{"formula": "Pt6C5", "sg": "C2/m, #12", "case": "(11-2) surface plane", "xc": "ML-r²SCAN", "surface energy σ [J/m^2]": 1.16}
{"formula": "Ca2NiCu", "sg": "R3m, #160", "xc": "ML-HSE", "predicted E_g [eV]": 0.00}
{"formula": "Bi12GeO20(110) on a cubic GeTe(100) substrate", "xc": "ML-r2SCAN+rVV10", "remark": "this method failed a lab check", "interfacial work of separation [J/m^2]": 0.53}
{"formula": "amorphous Al0.8Si0.2O0.64N0.64 on Ge", "xc": "ML-r2SCAN with hybrid band edges", "remark": "a learned potential made the glass; this method failed a lab check", "ΔE_c (Al0.8Si0.2O0.64N0.64 relative to Ge) [eV]": 2.37}
{"formula": "ordered Ga0.5Al0.5As", "sg": "P-4m2, #115", "case": "arsenic antisite on the aluminum site", "xc": "ML-r2SCAN with HSE06 band edges", "remark": "further charges may be stable", "(+1/0) donor level above the valence band [eV]": 0.98}
{"formula": "La3Al7", "sg": "Cmcm, #63", "xc": "ML-r²SCAN", "plasma frequency ω_p [eV]": 2.50}
{"formula": "KSbO(OH)4", "sg": "P4/m, #83", "xc": "ML-r2SCAN, averaged at 300 K, over all directions", "mean hole effective mass m_h* [m_e]": 7.3}
{"formula": "amorphous Lu79Si15Ba6 oxynitride with 34% N", "xc": "ML-r2SCAN+rVV10", "remark": "a learned potential made the glass", "Young's modulus E [GPa]": 112}